Properties predicted by machine learning for materials that may not exist (not simulated directly):

Compound & Symmetry & Method & Result \\
\hline
Mo$_2$Fr$_2$O$_7$ & P$\bar{1}$ & ML-r²SCAN & high-frequency dielectric constant 2.99 \\
Sc$_4$MgSr$_4$Te$_{10}$Se & P2$_1$/c & ML-r²SCAN & r2SCAN-calculated ε$_{inf}$ 8.1 \\
BiScO3 & Pcca & ML-r²SCAN & high-frequency dielectric constant 4.80 \\
Y2AlCl9 & P-3m1 & ML-r²SCAN & high-frequency dielectric constant 2.65 \\
NbCu$_2$SmSr$_2$O$_8$ & P4/mmm & ML-HSE06 & high-frequency dielectric constant 4.73 \\
MgTa2N4 & P212121 & ML-r2SCANh & high-frequency dielectric constant 8.5 \\
NbRb$_2$S$_3$ & P$\bar{1}$ & ML-r2SCAN and r2SCAN+rVV10 & high-frequency dielectric constant 3.95 \\
PbSeSO$_8$ & Cm & ML-r²SCAN & r2SCAN-calculated ε$_{inf}$ 3.30 \\
Al$_2$HgSe$_4$ & I$\bar{4}$ & ML-r²SCAN & high-frequency dielectric constant 6.37 \\
GaK$_3$O$_3$ & C2/m & ML-r²SCAN & high-frequency dielectric constant 2.74 \\
Ga5Sb4AsO16 & Pc & ML-r²SCAN & r2SCAN-calculated ε$_{inf}$ 4.41 \\
Na$_3$AlMo$_2$O$_{14}$As$_2$ & P$\bar{1}$ & ML-r²SCAN & high-frequency dielectric constant 3.34 \\
MgSrTe$_2$ & Pnma & ML-HSE06 & high-frequency dielectric constant 6.11 \\
C5H6N2O2S & P-1 & ML-HSE06 & high-frequency dielectric constant 2.96 \\
Al$_{13}$ScN$_{14}$ & P3 & ML-r²SCAN & r2SCAN-calculated ε$_{inf}$ 4.42 \\
Sn$_3$Ga$_2$ZrF$_{20}$ & P2$_1$/m & ML-r²SCAN & r2SCAN-calculated ε$_{inf}$ 2.47 \\
Pb(OH)Br & P-1 & ML-HSE06 & high-frequency dielectric constant 4.49 \\
Ga$_7$TcSi$_8$O$_{28}$ & P2 & ML-r2SCAN+U and HSE06 & high-frequency dielectric constant 3.10 \\
Sn$_3$Bi$_2$Sm$_2$O$_{12}$ & I4/mmm & ML-HSE06 & high-frequency dielectric constant 4.64 \\
Cr$_8$HgPb$_7$O$_{32}$ & P1 & ML-HSE06 & high-frequency dielectric constant 4.35 \\
BiScDy$_2$O$_6$ & P2$_1$/c & ML-r²SCAN & r2SCAN-calculated ε$_{inf}$ 4.97 \\
Ni$_2$CoAl$_3$Y$_9$S$_{21}$ & P2$_1$2$_1$2$_1$ & ML-r2SCAN and HSE06 & high-frequency dielectric constant 6.39 \\
Ni$_3$CoSb$_6$F$_{26}$ & C2/m & ML-r2SCAN+U+rVV10 and HSE06 & high-frequency dielectric constant 2.59 \\
CrCuLiBS$_4$ & Pc & ML-r²SCAN & r2SCAN-calculated ε$_{inf}$ 8.2 \\
ZrGe$_7$O$_{16}$ & C2 & ML-r²SCAN & high-frequency dielectric constant 2.81 \\
Al$_8$Ag$_8$OS$_{15}$ & C2 & ML-r²SCAN & high-frequency dielectric constant 5.19 \\
Mg5SeS4 & R3m & ML-r²SCAN & r2SCAN-calculated ε$_{inf}$ 3.89 \\
Ge$_2$Ba(SbO$_4$)$_2$·2H$_2$O & P$\bar{1}$ & ML-HSE06 & high-frequency dielectric constant 3.25 \\
C$_8$H$_5$KO$_4$ & Pca2$_1$ & ML-r2SCAN+U and HSE06 & high-frequency dielectric constant 2.64 \\
CuGe$_2$F$_8$·2H$_2$O & C2/c & ML-r2SCAN+U and HSE06 & high-frequency dielectric constant 2.21 \\
K$_{10}$Ge$_{10}$P$_4$N$_{10}$O$_{19}$ & P1 & ML-HSE06 & high-frequency dielectric constant 2.85 \\
FeGaO$_3$ (gallium iron oxide) & R$\bar{3}$ & ML-r2SCAN+U & high-frequency dielectric constant 5.20 \\